1. C7H7NO4S [P21/c], at 300 K: ML-r2SCAN four phonon percent of heat carrying phonons scattering 23.6
2. ONiIr [No. 95]: ML-r2SCAN volume 11.7 Å³/atom
3. La3Sc2Ga3B2N10 [No. 115]: ML-r2SCAN strongest infrared line's intensity 4675 km/mol
4. Y4Ta2O11 [No. 2]: ML-r2SCAN highest phonon frequency 847 cm-1
5. tin disulfide (SnS2) [No. 186], Al_Sn defect: ML-r2SCAN+rVV10 with HSE06 band edges (remark: further charges may be stable) transition level below conduction band (0/-1) 1.42 eV
6. Tl2Te2Se [No. 24]: ML-r2SCAN + SOC conduction spin splitting coefficient α 0.7999 eV Å
7. Y2Sc4WN8 [No. 12]: ML-DD-r2SCANH with spin-orbit coupling excess of the least direct gap over the band gap by DD-r2SCANH 0.166 eV
8. In2Cu2Ge7Pd8O3 [No. 38]: ML-r2SCAN least unscreened plasma energy over polarisations 2.26 eV
9. Ti4SeN3 [No. 13]: ML-r2SCAN interband ε2 (2 eV) 13.5
10. Hf2Cu4In3 [C2/m]: ML-r2SCAN absorption of a small sphere in water (400 to 700 nm) 13.3 μm²/μm³
11. ZrNiIr2 [No. 123]: ML-r2SCAN rms Fermi velocity 4.86 ×10⁵ m/s
12. Ag2CrO5 [C2/c]: ML-r2SCAN largest spin moment within a sphere 0.35 μB
13. RbTiBr3 [I4/mmm]: ML-r2SCAN+rVV10 elastic constant (C12) 12 GPa
14. Na2Ba2WO2S4 [No. 2], temp. 300 K: ML-r2SCAN isochoric heat capacity 1.58 MJ/(m³ K)
15. La2In6Po9Bi2Pd [No. 115]: ML-r2SCAN+rVV10 longitudinal sound speed 2.75 km/s
16. Ta5Ir3 [No. 193]: ML-r2SCAN+rVV10 lead of parallel spins over the best other order -1 meV per magnetic atom
17. Np3Sc8V7O33 [No. 1]: ML-r2SCAN elastic constant (C12) 129 GPa
18. Cs3K2Mn3I13 [No. 71]: ML-r2SCAN+U+rVV10 volume 42.5 Å³/atom
19. Rb4Li6Hf5Co2Cu3O20 [No. 15]: ML-r2SCAN cohesive energy 5.46 eV/atom
20. Y2BiAs [No. 166]: ML-r2SCAN+rVV10 (remark: probably metallic, and in good metals electrons carry most of the heat) minimum lattice thermal conductivity 0.574 W/(m K)
21. La2Ni2Zn [No. 127]: ML-r2SCAN resistivity times mean free path 15.7 ×10⁻¹⁶ Ω m²
22. film of GaPO4 (10-10) (P3_121) on Rb2HgO2 (110) (I4/mmm), lattice match 2: ML-r2SCAN+rVV10 with HSE06 band edges conduction offset (film less substrate) 0.46 eV
23. K2NaInN2 [No. 72]: ML-r2SCAN+rVV10 hydrostatic bulk modulus 43 GPa
24. KScGeCl6 [No. 163]: ML-r2SCAN + SOC valence spin splitting coefficient α 0.0000 eV Å